Surrogate-model predictions

1. HfO2 [Pca21], Sc on Hf's site next to W on Hf's site: ML-HSE06 binding energy Eb (> 0 is attractive) for Sc_Hf[-] + W_Hf[0] → (Sc_Hf–W_Hf)[-] 0.04 eV